Nb3Ga on 4H-SiC(0001) was studied in ML-DFT-r2SCAN, where its interfacial energy equals 1.47 J m⁻². HfMo2 in Fd-3m was studied in ML-PBEsol+SOC, where its ρ(300 K) equals 13.0 μΩ cm. The (11-2) facet of C20H28MnNa2O26 in C2/m, #12 was studied in ML-DFT-r2SCAN, where its IP equals 4.79 eV. Within ML-r2SCAN+rVV10, a film of cubic RuS2(100) on t-HfO2(100) (remark: this method failed a lab check) is found to have a work of interfacial separation of 1.00 J m⁻².